{"formula": "amorphous Si0.8Ga0.2O1.9", "xc": "ML-r2SCAN+rVV10", "remark": "a learned potential made the glass", "formation energy E_f [eV/atom]": -2.8}